Machine-learning estimates, not calculations

* ScPO4 (100) with an Al (001) overlayer: surrogate r2SCAN+rVV10 (remark: this method failed a lab check: a work of adhesion's change between two substrates) reversible work per unit area to separate the interface into two free surfaces 0.6 J m-2
* tetragonal InGaP2 (112) [zincblende (110)]/mullite-type Bi2Al4O9 (100) stack: surrogate r2SCAN+rVV10 work per unit area to separate the interface into two free surfaces 0.8 J m-2